# Machine-learning estimates

With ML-HSE06 hybrid DFT, we obtain for Ag vacancy in Ag2O (Pn-3m) (remark: further charges may be stable) an E(0/-1) - E_VBM of 0.15 eV. Calculations on Si on P's site in GaAlP2 (I-42d) with ML-HSE06 hybrid DFT (remark: further charges may be stable) yield an E(0/-1) - E_VBM of 0.54 eV.